At the ML-r2SCAN level, amorphous Si60Al40 oxynitride with 28% N (remark: a learned potential made the glass) shows a predicted gap with tail states of 3.68 eV.
According to ML-HSE06, amorphous Te0.69S0.11Si0.1Ge0.1 (remark: a learned potential made the glass) has a predicted gap without tail states of 1.46 eV.
At the ML-r²SCAN+D3 level, amorphous Te0.45Se0.36Ge0.12Ga0.07 (remark: a learned potential made the glass) shows a predicted gap without tail states of 1.14 eV.
According to ML-r2SCAN, amorphous Al0.51Si0.27Y0.22O1.64 (remark: a learned potential made the glass) has a predicted gap with tail states of 4.46 eV.
At the ML-r2SCAN level, amorphous aluminum silicon oxynitride (Si/(Al+Si) = 0.3, N/(N+O) = 0.08) (remark: a learned potential made the glass) shows a predicted gap with tail states of 3.76 eV.
At the ML-HSE06 level, amorphous Si42Al40Sr18 oxynitride with 9% N (remark: a learned potential made the glass) shows a predicted gap with tail states of 4.69 eV.
According to ML-HSE06, a-Si–La–Sc–O (27 at.% Si, 3.8 at.% La, 3.8 at.% Sc and 65.4 at.% O) (remark: a learned potential made the glass) has a predicted gap with tail states of 5.82 eV.
At the ML-HSE06 level, amorphous Se0.34Sb0.33Te0.33 (remark: a learned potential made the glass) shows a predicted gap without tail states of 1.34 eV.